Ni<sub>3</sub>Si on an InAs(100) substrate was studied in ML-r²SCAN, where its interface energy equals 1.25 J/m2.

Rb<sub>2</sub>ScBr<sub>3</sub> [C2/c] was studied in ML-HSE06, where its predicted band gap equals 1.19 eV.

A neutral W vacancy (V<sub>W</sub>) in TiW<sub>3</sub> [Immm] (W-rich conditions) was studied in ML-r²SCAN, where its formation energy equals 3.64 eV.

A neutral Si vacancy (V<sub>Si</sub>) in Sr<sub>2</sub>CaCo<sub>6</sub>Si<sub>6</sub> [P-3m1] (Si-rich conditions) was studied in ML-r²SCAN, where its formation energy equals 3.06 eV.

Within ML-r²SCAN, NbAl<sub>3</sub> on a H-terminated diamond(111) substrate is found to have an interface energy of 0.84 J/m2.

Within ML-r2SCAN+rVV10 with HSE06 band edges, Pb(111) on Sr-ended SrSnO3(010) (orthorhombic perovskite structure) is found to have an n-type Schottky barrier height of 0.58 eV.

Within ML-r²SCAN, In<sub>8</sub>PdO [P2<sub>1</sub>/m] is found to have a predicted band gap of 0.00 eV.

Within ML-r²SCAN, ScAlSiO [P63mc] is found to have a low-frequency dielectric constant of 23.0.

Ti<sub>6</sub>Ru<sub>6</sub>OsAl [R-3] was studied in ML-r²SCAN, where its Drude plasma energy ħΩ_p equals 3.64 eV.

La2O2Se [P63/mmc] was studied in ML-r²SCAN, where its orientation-averaged linear expansion coefficient α(300 K) equals 9.7 ppm/°C.

Within ML-r²SCAN, Y5RuSi2 [Pbam] is found to have a Drude plasma energy ħΩ_p of 1.85 eV.

A neutral Hg vacancy (V<sub>Hg</sub>) in Hg<sub>5</sub>OS<sub>4</sub> [I-4m2] (Hg-rich conditions) was studied in ML-r²SCAN, where its formation energy equals 1.44 eV.

Pt(111) (Fm-3m) on top of CsAgO(110) (I4/m), coincidence cell 2 was studied in ML-r2SCAN+rVV10 with HSE06 band edges (remark: this method failed a lab check), where its n-type Schottky barrier height equals 1.47 eV.

Within ML-r2SCAN+rVV10, KBaAsS4 [Pnma] is found to have a m<sub>h</sub> of 1.18 mₑ.

Ba<sub>9</sub>Ga<sub>3</sub>Bi<sub>5</sub> [C2/m] was studied in ML-r2SCAN+rVV10, where its elastic shear modulus equals 14.0 GPa.

An isolated Cr solute atom in C [P6<sub>3</sub>/mmc] was studied in ML-r2SCAN+rVV10, where its solution enthalpy referenced to the pure solute element equals 5.00 eV.